compound, functional, remark, p-SBH [eV]
Nb2Se(100)/Cu2MgSiSe4(010), ML-r2SCAN+rVV10 with HSE06 band edges, this method failed a lab check, 1.2
Cr(110)/ZnF2(100), ML-r2SCAN+rVV10 with HSE06 band edges, this method failed a lab check, 4.7